Surrogate-model predictions

In2V2O7 [C2/c], T/K = 300
functional: ML-r2SCAN+U
κ_L (isotopically pure): 2.17 W/(m·K)

Ti4NbSbO13 [P2/m]
functional: ML-r2SCAN+U
bulk elastic modulus: 202 GPa

Ag2PdF5 [Immm]
functional: ML-HSE06
ε_∞: 3.64

melt-quenched amorphous Si32.3Te1O66.7
functional: ML-r2SCAN with HSE06's shift
remark: a learned potential made the glass; this method failed a lab check
estimated Tauc optical gap: 6.51 eV

ordered Al1.5Ga0.5V4O13 [Cc]
functional: ML-r2SCAN+U
m_h*: 9.9 m₀

monolayer phosphorene on an Ir (100) electrode
functional: ML-r2SCAN+rVV10
work of adhesion W_adh for rigid separation: 4.62 J/m^2

CaRuF5 [C2/c]
functional: ML-r2SCAN
m_h*: 7.2 m₀

Nb3Au on Ge(001)
functional: ML-r2SCAN with HSE06 band edges
remark: this method failed a lab check
Schottky barrier to the conduction band: 0.49 eV

Zn (0001)/wurtzite-structured GaN (11−20) interface
functional: ML-r2SCAN+rVV10 with HSE06 band edges
Schottky barrier to the conduction band: 1.09 eV

RhBO3 [P6322]
functional: ML-r2SCAN, quasi-harmonic to first order
α_V/3 at room temperature (r2SCAN): 4.4 ×10⁻⁶ K⁻¹

LiY2AgSe4 [P2/m], P substitutional on Ag
functional: ML-r2SCAN+rVV10 with HSE06 band edges
remark: further charges may be stable
acceptor level (0/1-) above E_v: 1.60 eV

Pr2Ga4Ge3C3 [P1]
functional: ML-r2SCAN
Drude plasma frequency: 3.10 eV

Cu (001)/orthorhombic perovskite-structured LaScO3 (100) interface
functional: ML-r2SCAN+rVV10 with HSE06 band edges
Schottky barrier to the conduction band: 2.28 eV

Re3B on InAs (110)
functional: ML-r2SCAN with HSE06 band edges
remark: this method failed a lab check
Schottky barrier to the conduction band: -0.57 eV

Sc3PdO [I4/mcm]
functional: ML-r2SCAN
resistivity ρ at 300 K: 92 micro-ohm cm

Pt4Cu3 [R-3m]
functional: ML-r2SCAN
bulk elastic modulus: 228 GPa